ML estimates for real and hypothetical materials (not first-principles results):

At the ML-DFT-r2SCAN level, Sc3Ir2Ge4 (C2/m) shows a plasma frequency of 2.9 eV.